{"compound": "CaAs₂O₆", "space_group": "P-31m", "system": "carbon replacing oxygen (C_O)", "method": "ML-r2SCAN with HSE06 band edges", "remark": "further charges may be stable", "acceptor ionization energy (0/1-) [eV]": 4.16}
{"compound": "NaV₅S₈", "space_group": "Cm", "system": "antisite vanadium on the sodium sublattice", "method": "ML-r2SCAN with HSE06 band edges", "remark": "further charges may be stable", "acceptor ionization energy (0/1-) [eV]": 1.23}
{"compound": "AgZn₂GaSe₄", "space_group": "I-42m", "system": "silver vacancy defect (Vac_Ag)", "method": "ML-r2SCAN with HSE06 band edges", "remark": "further charges may be stable", "acceptor ionization energy (0/1-) [eV]": 0.07}
{"compound": "SrO₂", "space_group": "Pnma", "system": "nitrogen replacing oxygen (N_O)", "method": "ML-r2SCAN with HSE06 band edges", "remark": "further charges may be stable", "acceptor ionization energy (0/1-) [eV]": 3.14}
{"compound": "Mg₃In₈Sn₃H₂O₂₂", "space_group": "P-1", "system": "cesium replacing indium (Cs_In)", "method": "ML-r2SCAN with HSE06 band edges", "remark": "further charges may be stable", "acceptor ionization energy (0/1-) [eV]": 1.68}
{"compound": "Li2CeN2", "space_group": "P-3m1", "system": "N vacancy", "method": "ML-HSE06", "remark": "further charges may be stable", "acceptor ionization energy (0/1-) [eV]": 2.55}
{"compound": "ScAuSn", "space_group": "F-43m", "system": "hydrogen interstitial (Hᵢ)", "method": "ML-DD-RSH-CAM", "remark": "further charges may be stable", "acceptor ionization energy (0/1-) [eV]": 0.07}
{"compound": "SbCNS₃F₆", "space_group": "P-1", "system": "nitrogen vacancy defect (Vac_N)", "method": "ML-r2SCAN+rVV10 with HSE06 band edges", "remark": "further charges may be stable", "acceptor ionization energy (0/1-) [eV]": 1.84}
{"compound": "Ca6MgCdTeSe7", "space_group": "P21", "system": "Cd on Se's site", "method": "ML-HSE06", "remark": "further charges may be stable", "acceptor ionization energy (0/1-) [eV]": 2.54}
{"compound": "Ca₂HfO₄", "space_group": "Pbam", "system": "chromium replacing hafnium (Cr_Hf)", "method": "ML-HSE06", "remark": "further charges may be stable", "acceptor ionization energy (0/1-) [eV]": 1.88}
{"compound": "YScO₃", "space_group": "P6₃cm", "system": "chromium replacing scandium (Cr_Sc)", "method": "ML-DD-RSH-CAM", "remark": "further charges may be stable", "acceptor ionization energy (0/1-) [eV]": 4.56}
{"compound": "KPb₄LaSe₆", "space_group": "I4₁/amd", "system": "potassium interstitial (Kᵢ)", "method": "ML-HSE06", "remark": "further charges may be stable", "acceptor ionization energy (0/1-) [eV]": 1.49}
{"compound": "FeF₃", "space_group": "P4/nmm", "system": "fluorine interstitial (Fᵢ)", "method": "ML-r2SCAN with HSE06 band edges", "remark": "further charges may be stable", "acceptor ionization energy (0/1-) [eV]": 2.29}
{"compound": "RhGe₁₅Te₈Se₈", "space_group": "P1", "system": "antisite germanium on the rhodium sublattice (Ge_Rh)", "method": "ML-r2SCAN with HSE06 band edges", "remark": "further charges may be stable", "acceptor ionization energy (0/1-) [eV]": 0.23}
{"compound": "NbO(AsO₄)", "space_group": "P4/n", "system": "nickel replacing niobium (Ni_Nb)", "method": "ML-r2SCAN with HSE06 band edges", "remark": "further charges may be stable", "acceptor ionization energy (0/1-) [eV]": 1.88}
{"compound": "CsSc₂F₇", "space_group": "Cmmm", "system": "strontium replacing cesium (Sr_Cs)", "method": "ML-HSE06", "remark": "further charges may be stable", "acceptor ionization energy (0/1-) [eV]": 8.09}